ML-r²SCAN+rVV10 with HSE06 band edges gives the Li (110)/polar orthorhombic hafnia-type ZrO2 (100) interface an electron barrier of 0.81 eV. ML-r²SCAN+rVV10 with HSE06 band edges predicts that the Sc (0001)/Sn-ended SrSnO3 (010) interface has an electron barrier of -0.03 eV. ML-r²SCAN+rVV10 with HSE06 band edges predicts that the Sr (111)/SnO2 (101) interface has an electron barrier of -0.53 eV. ML-r²SCAN+rVV10 with HSE06 band edges gives the TiAl (101)/Nb2O5 (110) interface an electron barrier of 0.30 eV.